{"compound": "Mg2SiO4(101) (Pnma)/Cu2CdGeTe4(001) (I-42m) interface", "method": "ML-r2SCAN+rVV10", "remark": "this method failed a lab check", "ideal work of separation [J m-2]": 0.84}
{"compound": "CaAgAs(10-10) (P-62m)/CaAl4O7(100) (C2/c) interface, fit 2", "method": "ML-r2SCAN+rVV10", "remark": "this method failed a lab check", "ideal work of separation [J m-2]": 1.19}
{"compound": "CoSi2(111) (Fm-3m)/MgF2(100) (P4_2/mnm) interface, fit 2", "method": "ML-r2SCAN+rVV10", "remark": "this method failed a lab check", "ideal work of separation [J m-2]": 0.33}
{"compound": "P4/nmm TaMoN(001) on I-42d CuInSe2(110)", "method": "ML-r2SCAN+rVV10", "remark": "this method failed a lab check", "ideal work of separation [J m-2]": 1.08}